{"compound": "SrRuO3(010) (Pnma)/Ba4Sb2O(101) (I4/mmm) interface", "method": "ML-r2SCAN+rVV10", "remark": "this method failed a lab check", "interfacial work of separation [J/m²]": 2.42}
{"compound": "LaSb(100) (Fm-3m)/CaSnO3(010) (Pnma) interface", "method": "ML-r2SCAN+rVV10", "remark": "this method failed a lab check", "interfacial work of separation [J/m²]": 1.66}